formula; space group; method; effective mass of electrons [m0]
monoclinic LiO6PaU; C2/m; ML-r²SCAN; 14.8
monoclinic Hf3O8Sn; P2; ML-r²SCAN; 0.94
monoclinic C16H6Cu2N16; P2_1/c; ML-r²SCAN; 12.7
triclinic Al4Ge3O12; P-1; ML-r²SCAN; 0.39
monoclinic Br6CuPu; C2/m; ML-r2SCAN+rVV10; 4.3
CsTi3Tl7CuF24; Pmma; ML-r²SCAN; 21.8
cubic Cl6Fr2LaNa; Fm-3m; ML-r2SCAN+rVV10; 12.2
orthorhombic Be3In6MoS13Se; Cmce; ML-r2SCAN+rVV10; 2.14
K2SeO4; Pnma; ML-r²SCAN; 0.61
monoclinic NiO8P2V; P2_1/m; ML-r2SCAN+U; 9.5
MgCdSn2P4; I-4; ML-r²SCAN; 0.123
triclinic C26Cl6F24O2PtV2; P-1; ML-r2SCAN+rVV10; 14.5
rhombohedral InMg2O6Sb; R3; ML-r2SCAN+rVV10; 0.33
triclinic ClLaO4W; P-1; ML-r²SCAN; 2.27
trigonal Ba3F6Se2Zr; P-3m1; ML-r²SCAN; 1.46
monoclinic AcCaCrFeO6; Pc; ML-r2SCAN+U; 4.9